Estimates for ideal, clean interfaces

Crystal & Functional & Remark & Result \\
\hline
film of Y$_2$BiO$_2$ (001) on potassium selenide (111) & ML-estimated r²SCAN+rVV10 & this method failed a lab check: work of separation & work per unit area to separate the interface into two free surfaces 0.32 J m-2 \\
film of tungsten carbide (11$\bar{2}$0) on nickel tungstate (120) & ML-estimated r²SCAN+rVV10 & this method failed a lab check: work of separation & work per unit area to separate the interface into two free surfaces 2.22 J m-2 \\
Fm-3m LuS(100) on Pm-3m HoTl(111) & ML-estimated r²SCAN+rVV10 & - & work per unit area to separate the interface into two free surfaces 1.36 J m-2 \\
film of Pt$_2$Si$_3$ (0001) on Ta$_2$Se$_3$ (10$\bar{1}$) & ML-estimated r²SCAN+rVV10 & - & work per unit area to separate the interface into two free surfaces 0.85 J m-2 \\
film of scandium monogermanide (001) on gallium arsenide (100) & ML-estimated r²SCAN+rVV10 & this method failed a lab check: work of separation & work per unit area to separate the interface into two free surfaces 1.36 J m-2 \\
film of indium phosphide (100) on Sr$_3$Sn$_2$O$_7$ (100) & ML-estimated r²SCAN+rVV10 & - & work per unit area to separate the interface into two free surfaces 1.03 J m-2 \\
P4/mmm BaNb4O6(001) on Fm-3m NdSe(100) & ML-estimated r²SCAN+rVV10 & - & work per unit area to separate the interface into two free surfaces 2.17 J m-2 \\
Cu(001) on SrMoO3(110) (cubic perovskite structure) & ML-estimated r²SCAN+rVV10 & this method has passed no lab check, and failed one on pairs that react & reversible work per unit area to separate the interface into two free surfaces 1.46 J m-2 \\